Learned estimates of DFT results (not simulated directly).

Calculations on ordered Zr₂Si₀.₅Sn₀.₅Sb₃ (No. 115) with ML-r²SCAN+rVV10 yield an estimated E_gap of 0.00 eV.
Calculations on BiOBr monolayer contacted by Rh(110) with ML-r²SCAN+rVV10 yield a work of adhesion W_adh for rigid separation of 0.84 J/m².
Calculations on AgBiP₂S₆ in bilayer form with ML-r²SCAN+rVV10 (remark: this method failed a lab check) yield a work of separation of 0.267 J/m².
Calculations on Be2 Ca2 O12 Si3 Th1 (No. 142) with ML-r2SCAN meta-GGA yield a formation energy of -3.32 eV per atom.
With ML-r²SCAN+rVV10, we obtain for a-HfO₂-SiO₂-Ta₂O₅ (molar ratio 56.8:33.9:9.3) (remark: a learned potential made the glass) a density ρ of 6.75 g/cc.
With ML-r2SCAN meta-GGA, we obtain for ScNiSi on InP(001) an energy per unit interface area of 0.05 J/m².
Calculations on an O5 Rb2 Ti2(211) slab (No. 215) (from the bulk band edges) with ML-HSE06 hybrid DFT yield an ionization potential of 6.81 eV.
Calculations on the Se self-interstitial in Cu1 Sc1 Se3 Sn1 (No. 11) (growth conditions most conducive to defect formation) with ML-r²SCAN with HSE06 band edges (remark: further charges may be stable) yield a midgap formation energy of 1.79 eV.